ML-DFT (r2SCAN) gives monoclinic KAcP4O12 (#15) a hole effective mass along c of 6.7 m_0.